| Formula | Symmetry | System | Theory | Surface energy [J/m2] |
|---|---|---|---|---|
| Mn2Ta4Te7 | C2 | (102) surface | ML-r2SCAN+rVV10 | 0.58 |